{"formula": "monoclinic C6H8Cl2N2O2Cu", "sg": "Pc", "xc": "ML-r2SCAN+rVV10 shifted to the HSE06 gap", "direct absorption coefficient at 589 nm [per μm]": 0.0}